Estimated by a model fitted to DFT

We ran ML-predicted HSE06 on Al on C's site next to Al on Si's site in 4H-SiC (remark: shallow levels aren't counted) and found that its transition level above valence band (-1/-2) is 2.43 eV.
When a nearest-neighbor pair of a nitrogen interstitial and the oxygen vacancy in monoclinic HfO2 is calculated with estimated HSE06, the complex binding energy with E_F at the conduction band's bottom is 0.59 eV.
When B on Si's site next to C on Si's site in β-Si3N4 is calculated with ML-predicted HSE06, the complex binding energy, B_Si(-1) + C_Si(-1) → B_Si–C_Si(-2) is -0.15 eV.
When the Br interstitial carrying total charge -1 in GaP (F-43m) (zinc-blende) is calculated with ML-predicted HSE06, the rate-limiting migration barrier is 0.95 eV.